ML-r2SCAN with HSE06's shift predicts that tantalum tellurium tungsten oxide glass (Te/(Ta+Te+W) = 0.29, W/(Ta+Te+W) = 0.14) (remark: a learned potential made the glass; this method failed a lab check) has a predicted E_Tauc of 4.03 eV.
ML-r2SCAN with HSE06's shift predicts that Ge–Te–Se glass (13 at.% Ge, 29 at.% Te and 58 at.% Se) (remark: a learned potential made the glass; this method failed a lab check) has a predicted E_Tauc of 1.08 eV.